Machine-learning estimates, not calculations

At the estimated r²SCAN+rVV10 level, GaP(100) (F-43m) on top of Cs2S(100) (Pnma) shows an ideal work of separation of 0.75 J/m².
According to estimated r²SCAN+rVV10, P63/mmc Ti2AlC(0001) on Fdd2 Au2O3(010) (remark: this method failed a lab check: work of separation) has an ideal work of separation of 8.63 J/m².
At the estimated r²SCAN+rVV10 level, MgPdF6(01-12) (R-3) on top of Gd3GaO6(110) (Cmc21) shows an ideal work of separation of 2.73 J/m².
At the estimated r²SCAN+rVV10 level, the interface between Sr(111) and SrMoO4(001) (remark: this method failed a lab check: a work of adhesion's change between two substrates) shows an ideal work of separation of 0.9 J/m².
According to estimated r²SCAN+rVV10, Ni3P(110) (I-4) on top of PtCoO2(01-12) (R-3m) has an ideal work of separation of 2.05 J/m².
According to estimated r²SCAN+rVV10, Fm-3m LaSe(100) on I41/amd Zr9S2(001) has an ideal work of separation of 1.66 J/m².
According to estimated r²SCAN+rVV10, PtCoO2(01-12) (R-3m) on top of LaVO4(011) (P21/c) (remark: this method failed a lab check: work of separation) has an ideal work of separation of 0.8 J/m².
At the estimated r²SCAN+rVV10 level, Fm-3m CaF2(111) on R-3 BiI3(0001) shows an ideal work of separation of 0.21 J/m².
At the estimated r²SCAN+rVV10 level, Re(0001) (P63/mmc) on top of Ni3S2(01-12) (R32) shows an ideal work of separation of 3.24 J/m².
According to estimated r²SCAN+rVV10, Fm-3m Cu(110) on Pm-3m YMg(110) has an ideal work of separation of 2.72 J/m².
According to estimated r²SCAN+rVV10, Pm-3m LaZn(100) on Cmcm ScGe(111) has an ideal work of separation of 2 J/m².
According to estimated r²SCAN+rVV10, SrNb4O6(001) (P4/mmm) on top of ZrCoBi(100) (F-43m) (remark: this method failed a lab check: work of separation) has an ideal work of separation of 1.6 J/m².